Surrogate-model predictions

N on O's site next to a vacancy of O in monoclinic HfO2 in P21/c was studied in estimated HSE06, where its reaction energy gain for N_O(-1) + v_O(+1) → N_O–v_O(0) equals 0.44 eV.

Sr on the Zr sublattice adjacent to Mo at a site normally held by Zr in monoclinic ZrO2 was studied in ML-HSE06, where its binding energy (Fermi level at mid-gap) equals 1.08 eV.

Within surrogate HSE06, C on the Hf sublattice and a single N interstitial side by side in Hf0.5Zr0.5O2 in hafnia's polar orthorhombic form, with Hf and Zr in alternate (001) planes is found to have a binding energy associated with C_Hf(-4) + N_i(-1) → C_Hf–N_i(-5) of 0.75 eV.

A Se atom occupying an O site next to a Ta_Sn substitution in rutile SnO2 in P42/mnm was studied in ML-HSE06, where its binding energy (positive if they attract) (Se_O(+4) + Ta_Sn(+1) → Se_O–Ta_Sn(+5)) equals -0.88 eV.

Within ML-predicted HSE06, the nearest-neighbour pair of the Si monovacancy and interstitial C in c-Si is found to have a binding energy evaluated at the conduction band's bottom of 2.72 eV.

The first-neighbour pair formed by the I-on-O substitution and interstitial Cr in α-Al2O3 was studied in ML-predicted HSE06, where its binding energy (positive if they attract) (I_O(+1) + Cr_i(0) → I_O–Cr_i(+1)) equals 0.62 eV.

Ag replacing an Al atom paired with an As interstitial in zinc-blende AlAs in F-43m was studied in surrogate HSE06, where its binding energy (positive if they attract) (Ag_Al(-1) + As_i(0) → Ag_Al–As_i(-1)) equals 1.3 eV.

Within estimated HSE06, a vacancy of As next to interstitial F in zinc-blende GaAs is found to have a pair binding energy for a Fermi level at mid-gap of 1.62 eV.

Within estimated HSE06, F on the As sublattice and Hf substituting for Ga side by side in CuAu-type InGaAs2 (an ordered alloy) is found to have a neutral binding energy of 0.77 eV.

Within surrogate HSE06, lithium replacing an indium atom paired with a V_In vacancy in cubic In2O3 is found to have a E_B (neutral) of 1.7 eV.

Fe at a site normally held by Mo and Sc at a site normally held by Mo side by side in molybdenite (MoS2) in P63/mmc was studied in ML-predicted HSE06, where its E_B (neutral) equals -0.02 eV.

Interstitial H next to interstitial Mn in hexagonal GaN was studied in ML-predicted HSE06, where its binding energy (positive if they attract) (H_i(+1) + Mn_i(+1) → H_i–Mn_i(+2)) equals 0.27 eV.

Within ML-estimated HSE06, a nearest-neighbor pair of an extra, interstitial Si atom and B replacing a Si atom in zinc-blende SiGe (an ordered alloy) is found to have a binding energy (positive if they attract) (B_Si(-1) + Si_i(0) → B_Si–Si_i(-1)) of 0.64 eV.

Within ML-HSE06, one K atom in place of a host Si atom immediately neighbouring interstitial O in 4H-SiC is found to have a fixed-charge binding energy for K_Si(-2) + O_i(0) → K_Si–O_i(-2) of 1.44 eV.

Within surrogate HSE06, a single F interstitial as a nearest neighbour of the P-on-La substitution in hexagonal La2O3 is found to have a E_B (neutral) of 2.79 eV.

F on O's site next to S on O's site in α-quartz SiO2 in P3221 was studied in ML-predicted HSE06, where its binding energy of the pair in charge state +1 equals 0.59 eV.